Estimated by a model fitted to DFT

{"formula": "4H-SiC", "sg": "P63mc", "case": "(Mg_{Si} + Sr_{C}) complex", "xc": "ML-estimated DFT-HSE06", "remark": "shallow levels aren't counted", "(4+/3+) CTL above the VBM [eV]": 0.13}
{"formula": "zircon (ZrSiO4)", "case": "(Nb_{Zr} + Sn_{Zr}) complex", "xc": "ML-estimated DFT-HSE06", "binding energy of the complex (neutral defects, positive if bound) [eV]": 0.02}
{"formula": "beta-Ga2O3", "sg": "C2/m", "case": "Be on Ga's site next to Mo on Ga's site", "xc": "ML-DFT-HSE06", "binding energy of the complex (Be_{Ga}⁻ + Mo_{Ga}⁰ → (Be_{Ga}-Mo_{Ga})⁻, positive if bound) [eV]": 0.09}
{"formula": "α-quartz SiO2", "sg": "P3221", "case": "K on Si's site next to interstitial O", "xc": "ML-estimated DFT-HSE06", "remark": "shallow levels aren't counted", "(2+/+) CTL above the VBM [eV]": 0.68}
{"formula": "zincite (ZnO)", "case": "(Y_{Zn} + Zn_{i}) complex", "xc": "estimated DFT-HSE06", "binding energy of the complex (Y_{Zn}⁺ + Zn_{i}²⁺ + 2 e⁻ → (Y_{Zn}-Zn_{i})⁺, positive if bound) [eV]": -0.24}
{"formula": "ZrO2", "sg": "P42/nmc", "case": "B migration by the interstitial mechanism, tetragonal, charge -1", "xc": "ML-predicted DFT-r2SCAN", "migration barrier [eV]": 1.51}
{"formula": "α-Al2O3", "sg": "R-3c", "case": "(Mg_{Al} + P_{Al}) complex", "xc": "surrogate DFT-HSE06", "remark": "shallow levels aren't counted", "(2+/+) CTL below the CBM [eV]": 8.09}
{"formula": "hafnium zirconium oxide (HfZrO4)", "sg": "Pc", "case": "(Fe_{Hf} + O_{i}) complex, atomically ordered alloy", "xc": "surrogate DFT-HSE06", "remark": "shallow levels aren't counted", "(4-/6-) CTL above the VBM [eV]": 5.43}
{"formula": "diamond-cubic Ge", "sg": "Fd-3m", "case": "P on Ge's site next to interstitial K", "xc": "ML-predicted DFT-HSE06", "remark": "shallow levels aren't counted", "(2+/0) CTL above the VBM [eV]": 0.54}
{"formula": "wurtzite GaN", "case": "interstitial Zn diffusion, q = 0", "xc": "ML-DFT-r2SCAN", "migration barrier [eV]": 0.79}
{"formula": "monoclinic HfO2", "sg": "P21/c", "case": "C on Hf's site next to W on Hf's site", "xc": "ML-estimated DFT-HSE06", "remark": "shallow levels aren't counted", "(4-/5-) CTL above the VBM [eV]": 5.6}
{"formula": "2H-MoS2", "case": "(F_{S} + Se_{S}) complex", "xc": "ML-predicted DFT-HSE06", "remark": "shallow levels aren't counted", "(+/0) CTL above the VBM [eV]": 0.54}
{"formula": "zinc-blende GaSb", "case": "V_{Ga}-mediated Nb_{Ga} diffusion, q = -1", "xc": "estimated DFT-r2SCAN", "migration barrier [eV]": 1.79}
{"formula": "sinoite (Si2N2O)", "case": "(P_{N} + Sn_{Si}) complex", "xc": "estimated DFT-HSE06", "remark": "shallow levels aren't counted", "(2+/+) CTL above the VBM [eV]": 0.67}
{"formula": "bixbyite In2O3", "case": "(S_{O} + Y_{In}) complex", "xc": "ML-estimated DFT-HSE06", "binding energy of the complex (neutral defects, positive if bound) [eV]": -0.21}
{"formula": "h-BN", "sg": "P63/mmc", "case": "Ga on B's site next to Sc on B's site", "xc": "surrogate DFT-HSE06", "binding energy of the complex (Ga_{B}⁰ + Sc_{B}⁺ → (Ga_{B}-Sc_{B})⁺, positive if bound) [eV]": 0.46}